A fitted model's guesses for materials that may not exist:

BaYSrNbO₆ in P1 by ML-r²SCAN => electron effective mass m* 0.95 m_e
MgCd₂ZnS₄ in I4̄2m by ML-HSEsol => static dielectric constant 7.8